Surrogate-model predictions

ML-predicted HSE06 predicts that a pair made of a boron-for-zirconium substitution and an yttrium-for-hafnium substitution in HfZrO4 (Pc, monoclinic) (ordered alloy) has a binding energy Eb for B_{Zr}[+] + Y_{Hf}[0] → (B_{Zr}-Y_{Hf})[+] (isolated defects minus complex) of 1.35 eV. surrogate HSE06 gives a pair made of a carbon-for-zirconium substitution and a nickel-for-zirconium substitution in monoclinic ZrO2 (P21/c, monoclinic) a binding energy Eb for neutral defects (isolated defects minus complex) of 0.89 eV. ML-predicted r2SCAN gives migration of the lutetium interstitial in Al2O3 (R-3c, rhombohedral) (corundum, 3+ charge state) a migration barrier of 3.94 eV. surrogate HSE06 gives migration of the ruthenium interstitial in HfO2 (P21/c, monoclinic) (monoclinic, 2+ charge state) a migration barrier of 3.7 eV. ML-estimated HSE06 gives a pair made of a phosphorus-for-gallium substitution and a copper interstitial defect in alpha-GaN a binding energy Eb for Fermi level at the conduction band minimum (isolated defects minus complex) of 1.68 eV. ML-predicted HSE06 gives a pair made of a boron-for-silicon substitution and a magnesium-for-silicon substitution in zircon-type HfSiO4 a binding energy Eb for B_{Si}[+] + Mg_{Si}[+] → (B_{Si}-Mg_{Si})[2+] (isolated defects minus complex) of 0.97 eV. estimated HSE06 predicts that a pair made of a manganese-for-carbon substitution and interstitial carbon in 4H-SiC has a binding energy Eb for Mn_{C}[-] + C_{i}[0] → (Mn_{C}-C_{i})[-] (isolated defects minus complex) of 2.24 eV.